Machine-learning estimates, not calculations

ML-predicted r²SCAN+rVV10 run on P42/n Hf3Ge(100) on I-4 Cu2ZnSnS4(001) (remark: this method failed a lab check: work of separation) finished: interfacial work of separation = 3.6 J m⁻²
ML-predicted r²SCAN+rVV10 run on ThGe(100) on an InP(100) substrate (remark: this method failed a lab check: work of separation) finished: interfacial work of separation = 1.6 J m⁻²